ML estimates for real and hypothetical materials (not first-principles results):

With ML-r2SCAN+rVV10 and r2SCAN, we obtain for K4EuGe2Se6 (space group C2) a C44 of 13.0 GPa.
Calculations on Ga4PtRhAu2 (space group Pmmm) with ML-r2SCAN yield a C44 of 37.6 GPa.
Calculations on CaSSn (space group P6_3mc) with ML-r2SCAN yield a C44 of 23.7 GPa.
Calculations on CuMoSn2O8 (space group C2/c) with ML-r2SCAN yield a C44 of 70.1 GPa.
With ML-r2SCAN+rVV10, we obtain for BaScBi (space group I4/mmm) a C44 of 16.5 GPa.
With ML-r2SCAN, we obtain for CrBe3P4 (space group Pm) a C44 of 66.6 GPa.
With ML-r2SCAN, we obtain for Mg3ZnFe12 (space group P4/mmm) a C44 of 73.3 GPa.
With ML-r2SCAN, we obtain for Ca2Cu3Au3 (space group Amm2) a C44 of 28.6 GPa.